Q: What does ML-r2SCAN+rVV10 with HSE06 band edges give for Mg (0001)/Al<sub>2</sub>SiO<sub>5</sub> (101)?
A: The electron barrier is 1.94 eV.